Crystal & Symmetry & System & Method & Result \\
\hline
NaMgGaHg3Te6 & P-1, triclinic & - & ML-r²SCAN & high-frequency dielectric constant ε_∞ (r2SCAN) 8.5 \\
Y3MnInS7 & P63 & at 300 K & ML-r²SCAN & lattice thermal conductivity κ_pure of isotopically pure material 1.31 W/(m·K) \\